Machine-learned estimates follow: all values approximate what the named method would give, and none is a calculation or measurement. Some random noise has been added.

Density functional theory with surrogate r²SCAN+rVV10 puts the film-substrate work of separation (including relaxation, with the impurity remaining on the surface where it is more stable) for a film of Pb(111) on NbB(010) with 1.55 ML of C at the interface (remark: this method has passed no lab check, and failed one on pairs that react) at 0.7 J/m².
Result for W(110)/Ta2C(01-11) with N at a dose of 5.7e14 cm^-2 between film and substrate (remark: not checked against measurements), surrogate r2SCAN level, film-substrate work of separation (including relaxation, with the impurity remaining on the surface where it is more stable): 3.59 J/m².
For the work of separation for the Au(001)-on-TaB(101) interface carrying Mn impurities at 6.4e14 cm⁻² (remark: this method has passed no lab check, and failed one on pairs that react), the surrogate r²SCAN+rVV10 value is about 3.43 J/m².
The table lists the surrogate r2SCAN relaxed separation work (lower of the values for leaving the impurity on the film or on the substrate) for the NiAl(110)/Al-terminated Ti2AlC(0001) junction incorporating Zr impurities at 5.6e14 cm⁻² (remark: not checked against measurements) as about 2.2 J/m².
Note that the surrogate r²SCAN+rVV10 separation energy per unit area (after relaxation, impurity kept on the side that minimizes the energy) for Ga(010)/BeO(11-20) with S at an areal density of 13.8 nm^-2 between film and substrate (remark: this method failed a lab check: a work of adhesion's change between two substrates) is 0.18 J/m².
The short answer is that the surrogate r²SCAN+rVV10 work of separation (relaxed separated slabs minus the joined interface, per unit area, with the impurity on its preferred side) for Pd(001) on SrMoO3(110) with Mn impurities at 4.5e14 cm⁻² where the two meet (remark: this method has passed no lab check, and failed one on pairs that react) is 2.27 J/m².
Surrogate r²SCAN+rVV10 predicts the relaxed work of separation (impurity left on the energetically preferred surface) for Au(001) bonded to VB(111) with H at 5.7 atoms per nm² in between (remark: this method has passed no lab check, and failed one on pairs that react) to be 2.2 J/m².
We consider the TiAl(101)-on-baddeleyite-structured HfO2(-111) interface carrying Mg at 2.3 atoms per nm² (remark: this method failed a lab check: a work of adhesion's change between two substrates), for which the surrogate r²SCAN+rVV10 work of separation after relaxation is 1.1 J/m².
Based on surrogate r²SCAN+rVV10, the relaxed separation work for the Cd(0001)/polar orthorhombic hafnia-structured HfO2(110) stack with 12.3 atoms of C per square nanometre between the layers (remark: this method failed a lab check: a work of adhesion's change between two substrates) is estimated at about 0.7 J/m².
Surrogate r2SCAN relaxed work of adhesion for the Pt3Sn(111)/V-terminated VB2(0001) boundary decorated with H impurities at 5.0e14 cm⁻² (remark: not checked against measurements): about 3.2 J/m².
We report the surrogate r²SCAN+rVV10 relaxed work of separation for Rh(001) in contact with PdCoO2(01-12) across an interface containing 4.6 C atoms per square nanometre (remark: this method has passed no lab check, and failed one on pairs that react) as 2.1 J/m².
The surrogate r2SCAN value of the work of separation for Ni(111) on AlN(10-10) with 9.7 F atoms per square nanometre between them (remark: not checked against measurements) is about 1.52 J/m².
With exchange and correlation described by surrogate r²SCAN+rVV10, the relaxed work of separation (cost per unit area of detaching the film, with the impurity on the more favourable face) for V-terminated VB2(0001) coated with In(101), with 1.00 ML of C at the boundary (remark: this method has passed no lab check, and failed one on pairs that react) is 1.9 J/m².
Within the surrogate r2SCAN approximation, the interfacial work of separation for the interface between K(110) and MoC(10-11) containing 14.1 atoms/nm² of Zr (remark: not checked against measurements) takes the value about 0.6 J/m².
For the relaxed separation work of the Rh(111)-on-Li2O(111) interface carrying 9.9 O atoms per square nanometre (remark: not checked against measurements), surrogate r2SCAN yields about 0.9 J/m².
The table lists the surrogate r²SCAN+rVV10 interfacial work of separation for the Na(110)/SrF2(111) boundary decorated with 12.5 atoms of S per square nanometre (remark: this method failed a lab check: a work of adhesion's change between two substrates) as 0.4 J/m².
Surrogate r2SCAN relaxed separation energy per unit area for TiAl(101) deposited over N at an areal density of 5.4 nm^-2 on YF3(010) (remark: not checked against measurements): 0.7 J/m².
For the work of separation (relaxed separated slabs minus the joined interface, per unit area, with the impurity on its preferred side) of In(101) deposited over Mn impurities at 7.1e14 cm⁻² on NiSi(011) (remark: this method has passed no lab check, and failed one on pairs that react), surrogate r²SCAN+rVV10 yields 2.67 J/m².
